Estimates, from a fitted model

For each compound: ML-estimated electron affinity [eV]; ML-estimated bulk modulus [gigapascals]; ML-estimated Debye temperature [kelvins]; ML-estimated formation enthalpy [eV per atom]
H6PbCCl3O | 3.11 14.2 182 -0.63